Machine-learning estimates for known or invented materials.

[ML-DFT-r2SCAN] BiNiY4 (#70): states at Fermi level = 0.7 per eV per atom
[ML-DFT-r2SCAN] PtTiSi2 (#55): states at Fermi level = 0.41 per eV per atom